{"compound": "S0.76As0.13Ge0.06Sb0.05 glass", "method": "ML-r2SCAN+D3", "remark": "a learned potential made the glass", "predicted gap without tail states [eV]": 2.09}
{"compound": "Ba2VNi2Ag3S8", "space_group": "P4/mmm", "system": "silver antisite on the vanadium site (Ag_V)", "method": "ML-r2SCAN with HSE06 band edges", "remark": "further charges may be stable", "transition level above valence band (+1/0) [eV]": 0.20}
{"compound": "BiHgO2Cl", "space_group": "C2/c", "method": "ML-r2SCAN", "electronic permittivity by r2SCAN": 5.06}
{"compound": "Sb-doped Au at 650 K", "method": "ML-r2SCAN", "free energy of segregation to grain boundaries [eV]": -0.35}
{"compound": "CaLaTaO5", "space_group": "C2/c", "system": "tantalum antisite on the lanthanum site (TaLa), growth conditions giving the lowest defect formation energy", "method": "ML-r2SCAN with HSE06 band edges", "remark": "further charges may be stable", "formation energy with Fermi level in mid gap [eV]": -1.44}
{"compound": "As0.56Sb0.4Ga0.04 glass", "method": "ML-r2SCAN+D3", "remark": "a learned potential made the glass", "formation energy [eV/atom]": -0.01}
{"compound": "Ca2TmMg3Au3", "space_group": "Pc", "method": "ML-r2SCAN", "formation energy [eV/atom]": -0.68}
{"compound": "fcc Pt", "system": "isolated Mo solute atom", "method": "ML-r2SCAN", "heat of solution from its element [eV]": -1.81}
{"compound": "BeMg5Al2 (010)", "space_group": "Immm", "method": "ML-r2SCAN", "work function [eV]": 3.67}
{"compound": "CaInSbTe", "space_group": "R3m", "method": "ML-HSEsol", "static dielectric constant": 14.6}
{"compound": "zirconium aluminum silicon hafnium oxynitride glass (Al/(Zr+Al+Si+Hf) = 0.21, Si/(Zr+Al+Si+Hf) = 0.08, Hf/(Zr+Al+Si+Hf) = 0.08, N/(N+O) = 0.5)", "method": "ML-r2SCAN", "remark": "a learned potential made the glass", "static dielectric constant": 23.3}
{"compound": "C24H24MnN6O10", "space_group": "P-1", "method": "ML-r2SCAN+rVV10", "shear modulus [GPa]": 8.5}
{"compound": "Co3ZnB2 (10-1)", "space_group": "C2/m", "method": "ML-r2SCAN", "surface energy [J/m2]": 2.25}
{"compound": "V2ZnAl", "space_group": "P4/mmm", "method": "ML-r2SCAN", "bulk modulus [GPa]": 116}
{"compound": "K0.5Ag0.5TaO3/NaTaO3 on SrTiO3(001)", "method": "an ML model of a dielectric-dependent hybrid + SOC", "remark": "this method failed a lab check", "hole barrier from the first layer into the second [eV]": 0.62}
{"compound": "BaCaZrSnO6", "space_group": "P63/m", "method": "ML-HSE06", "predicted band gap [eV]": 5.34}